Predictions of a model fitted to DFT (not calculations).

ML-r²SCAN predicts that Bi4Au3Pd2 (C2/m) has an ω_p of 4.70 eV.
ML-r²SCAN gives Ba5InAg3Au15 (P1) an ω_p of 2.93 eV.
ML-r²SCAN predicts that Y11Ge2As3PS4 (R-3m) has an ω_p of 3.14 eV.
ML-r²SCAN predicts that AlScTaTi (P-4b2) has an ω_p of 2.92 eV.